V3IrF7 (space group Cm) was studied in ML-PBEsol+U (remark: without LO-TO splitting), where its highest optical phonon frequency at Γ equals 513 cm-1. Na2WO4 (space group R-3) was studied in ML-r2SCAN (remark: without LO-TO splitting), where its highest optical phonon frequency at Γ equals 949 cm-1. Within ML-r2SCAN+rVV10, AlSbSe4 (space group C2/m) (remark: without LO-TO splitting) is found to have a highest optical phonon frequency at Γ of 324 cm-1. MgTlAsP5F (space group P4/nmm) was studied in ML-r2SCAN (remark: without LO-TO splitting), where its highest optical phonon frequency at Γ equals 508 cm-1. Within ML-r2SCAN, Y4ZnGeSN4O2 (space group R-3c) (remark: without LO-TO splitting) is found to have a highest optical phonon frequency at Γ of 736 cm-1. K4SrN2 (space group P-1) was studied in ML-r2SCAN (remark: without LO-TO splitting), where its highest optical phonon frequency at Γ equals 476 cm-1. Ca2SrAl2P4 (space group C2/m) was studied in ML-r2SCAN+rVV10 (remark: without LO-TO splitting), where its highest optical phonon frequency at Γ equals 449 cm-1. K2Sn3IF7 (space group P-1) was studied in ML-r2SCAN (remark: without LO-TO splitting), where its highest optical phonon frequency at Γ equals 477 cm-1. Within ML-r2SCAN, La3BeBS7 (space group P63) (remark: without LO-TO splitting) is found to have a highest optical phonon frequency at Γ of 702 cm-1. K2Te3IS5 (space group Cmcm) was studied in ML-r2SCAN (remark: without LO-TO splitting), where its highest optical phonon frequency at Γ equals 374 cm-1. Within ML-r2SCAN+rVV10, Mg2Zn3TeS4 (space group P21) (remark: without LO-TO splitting) is found to have a highest optical phonon frequency at Γ of 365 cm-1. CsRbPbS3 (space group P-1) was studied in ML-r2SCAN+rVV10 (remark: without LO-TO splitting), where its highest optical phonon frequency at Γ equals 349 cm-1. Within ML-r2SCAN+rVV10, CaAl2P2 (space group R-3m) (remark: without LO-TO splitting) is found to have a highest optical phonon frequency at Γ of 433 cm-1. Within ML-r2SCAN, Na6Sc3CoRh2O12 (space group Cc) (remark: without LO-TO splitting) is found to have a highest optical phonon frequency at Γ of 614 cm-1. Ti2Ta3V3O16 (space group P-1) was studied in ML-r2SCAN (remark: without LO-TO splitting), where its highest optical phonon frequency at Γ equals 849 cm-1. Within ML-r2SCAN, Cu2ScLuO4 (space group P-3m1) (remark: without LO-TO splitting) is found to have a highest optical phonon frequency at Γ of 732 cm-1. Within ML-r2SCAN+U, InCrO3 (space group Pnma) (remark: without LO-TO splitting) is found to have a highest optical phonon frequency at Γ of 700 cm-1. Sm3YO6 (space group Ia-3) was studied in ML-HSE06 (remark: without LO-TO splitting), where its highest optical phonon frequency at Γ equals 574 cm-1. FeInWO6 (space group P312) was studied in ML-r2SCAN+U (remark: without LO-TO splitting), where its highest optical phonon frequency at Γ equals 806 cm-1. Within ML-PBE0, SrLuCrTiO6 (space group F-43m) (remark: without LO-TO splitting) is found to have a highest optical phonon frequency at Γ of 811 cm-1. Within ML-r2SCAN, K4Li8ZrTi2Se12 (space group I-42m) (remark: without LO-TO splitting) is found to have a highest optical phonon frequency at Γ of 429 cm-1. Within ML-r2SCAN, RbTmO2 (space group R-3m) (remark: without LO-TO splitting) is found to have a highest optical phonon frequency at Γ of 490 cm-1. Ni2GaPaO6 (space group R3) was studied in ML-r2SCAN (remark: without LO-TO splitting), where its highest optical phonon frequency at Γ equals 697 cm-1. Within ML-r2SCAN, La2Mn3VGe7 (space group P-62m) (remark: without LO-TO splitting) is found to have a highest optical phonon frequency at Γ of 285 cm-1.